Surrogate-model predictions

We ran ML-predicted r2SCAN+rVV10 on the SrTl(110)/Bi2O2Te(112) interface (remark: this method failed a lab check: work of separation) and found that its work of separation W_sep is 1.5 J/m^2.

When the TiGe2(010)/HfIr3(111) interface is calculated with ML-predicted r2SCAN+rVV10, the work of separation W_sep is 3.9 J/m^2.

When the Al(100)/YInO3(10-10) interface is calculated with ML-predicted r2SCAN+rVV10 (remark: this method failed a lab check: work of separation), the work of separation W_sep is 1.7 J/m^2.

When P-3m1 HfS2(0001) on P42/mnm ZnF2(100) is calculated with ML-predicted r2SCAN+rVV10, the work of separation W_sep is 0.2 J/m^2.

We ran ML-predicted r2SCAN+rVV10 on the Co2Si(100)/Pd2Ge(10-10) interface and found that its work of separation W_sep is 4.5 J/m^2.

We ran ML-predicted r2SCAN+rVV10 on the TaNi2(001)/Mo3Te4(10-11) interface and found that its work of separation W_sep is 2.2 J/m^2.

We ran ML-predicted r2SCAN+rVV10 on the hexagonal C(0001)/SnO2(100) interface (remark: this method failed a lab check: work of separation) and found that its work of separation W_sep is 0.4 J/m^2.

We ran ML-predicted r2SCAN+rVV10 on the YRh2(110)/TbHg(110) interface and found that its work of separation W_sep is 3.3 J/m^2.

We ran ML-predicted r2SCAN+rVV10 on R-3m HgIn(10-14) on P63/mmc Zr(10-11) and found that its work of separation W_sep is 2.6 J/m^2.

When Fm-3m ThN(100) on Fm-3m LaTe(100) is calculated with ML-predicted r2SCAN+rVV10, the work of separation W_sep is 1 J/m^2.

We ran ML-predicted r2SCAN+rVV10 on the PdCoO2(0001)/tetragonal YSi2(101) interface and found that its work of separation W_sep is 4.6 J/m^2.

When the PdCoO2(01-12)/CuSbS2(001) interface is calculated with ML-predicted r2SCAN+rVV10 (remark: this method failed a lab check: work of separation), the work of separation W_sep is 1.1 J/m^2.